Surrogate-model predictions

According to ML-estimated r2SCAN+rVV10, Pnma LaLuO3(100) on R-3m RbErO2(0001) has a work of separation of 0.3 J/m².